Surrogate-model predictions

We ran ML-estimated r2SCAN+rVV10 on Pnma PbBr2(001) on I4/mcm TlSe(100) and found that its work of separation is 0.3 J m-2.
When the P-6m2 WC (10-10)/P42/mnm RuO2 (110) interface is calculated with ML-estimated r2SCAN+rVV10, the work of separation is 2.1 J m-2.
We ran ML-estimated r2SCAN+rVV10 on the Pm-3m LaPd3 (100)/Pna21 BiInO3 (110) interface (remark: this method failed a lab check: work of separation) and found that its work of separation is 1.6 J m-2.
We ran ML-estimated r2SCAN+rVV10 on Fd-3m Bi2Ru2O7(100) on Fm-3m HfN(100) and found that its work of separation is 2.9 J m-2.
We ran ML-estimated r2SCAN+rVV10 on the Pnma TiSi (210)/I4/mcm Nb5Si3 (100) interface and found that its work of separation is 3.6 J m-2.
When the Pm-3m MgAg (100)/Pa-3 MgTe2 (100) interface is calculated with ML-estimated r2SCAN+rVV10 (remark: this method failed a lab check: work of separation), the work of separation is 1.5 J m-2.
When the I4/mmm Hf3Te2 (001)/P4/mmm MnAl (201) interface is calculated with ML-estimated r2SCAN+rVV10, the work of separation is 0.8 J m-2.
When the Pm-3m VIr3 (110)/P-3m1 HfSe2 (0001) interface is calculated with ML-estimated r2SCAN+rVV10 (remark: this method failed a lab check: work of separation), the work of separation is 1.4 J m-2.